These calculated values have been blurred a little, so none is exact.

If you need the partitioning energy (bulk Al0.25Ga0.75As minus bulk GaAs) for Cd incorporated on Al or Ga sites at the Al0.25Ga0.75As/GaAs(001) heterojunction interface (at a coverage of 1.56 × 10¹⁴ atoms cm⁻²), approximate r2SCAN gives about -0.1 eV.
Note that the approximate r2SCAN impurity energy in bulk Si0.75Ge0.25 relative to bulk silicon for an interfacial C_Ge or C_Si defect in the Si0.75Ge0.25/Si(110) heterostructure (at a coverage of 1.19 × 10¹⁴ atoms cm⁻²) (remark: the alloy is an ordered stand-in) is about -0.16 eV.
For a system consisting of carbon substituted for arsenic at the interface of Al0.5Ga0.5As grown on GaAs(001) (at a coverage of 1.56 × 10¹⁴ atoms cm⁻²), the approximate HSE06 partitioning energy (bulk Al0.5Ga0.5As minus bulk GaAs) is -0.12 eV.
Applied to O in an interfacial interstitial site of the Si0.5Ge0.5/Si(110) heterostructure (at a coverage of 1.19 × 10¹⁴ atoms cm⁻²) (remark: the alloy is an ordered stand-in), approximate HSE06 gives the impurity energy in bulk Si0.5Ge0.5 relative to bulk silicon as about -0.3 eV.
At the approximate HSE06 level, the impurity energy in bulk Si0.75Ge0.25 relative to bulk silicon for an interfacial C_Ge or C_Si defect in the Si0.75Ge0.25/Si(110) heterostructure (at a coverage of 1.19 × 10¹⁴ atoms cm⁻²) (remark: the alloy is an ordered stand-in) is 0.07 eV.
If you need the partitioning energy (bulk In0.5Al0.5P minus bulk In0.5Ga0.5P) for As in place of P at the interface of In0.5Al0.5P on In0.5Ga0.5P(001) (1.55×10¹⁴ per cm²), approximate r2SCAN gives 0.1 eV.
The approximate HSE06 data give the partitioning energy (bulk In0.5Al0.5P minus bulk In0.5Ga0.5P) for S in place of P at the interface of In0.5Al0.5P on In0.5Ga0.5P(001) (1.55×10¹⁴ per cm²) as about 0.08 eV.
Going by approximate r2SCAN, the partitioning energy (bulk Ge minus bulk Si) for N in place of Ge or Si at the interface of Ge on Si(001) (1.69×10¹⁴ per cm²) (remark: another sort of site lies lower) should be about 0.3 eV.
In the case of the Ge/Si(001) heterojunction with Se on an interfacial Ge or Si site (at a coverage of 1.69 × 10¹⁴ atoms cm⁻²), the partitioning energy (bulk Ge minus bulk Si) from approximate r2SCAN is about 0.20 eV.
In the approximate r2SCAN description of S incorporated on As or P sites at the In0.5Ga0.5As/InP(001) heterojunction interface (at a coverage of 1.43 × 10¹⁴ atoms cm⁻²), the partitioning energy (bulk In0.5Ga0.5As minus bulk InP) is -0.15 eV.
For tellurium substituted for arsenic at the interface of In0.5Al0.5As grown on In0.5Ga0.5As(001) (at a coverage of 1.44 × 10¹⁴ atoms cm⁻²), we find the approximate r2SCAN partitioning energy (bulk In0.5Al0.5As minus bulk In0.5Ga0.5As) to be about 0.36 eV.
For a system consisting of substitutional Al on Ge or Si sites at the Ge/Si0.25Ge0.75(001) interface (at a coverage of 1.59 × 10¹⁴ atoms cm⁻²) (remark: the alloy is an ordered stand-in), the approximate HSE06 energy to move the impurity from the Si0.25Ge0.75 interior to the germanium interior is about 0.0 eV.
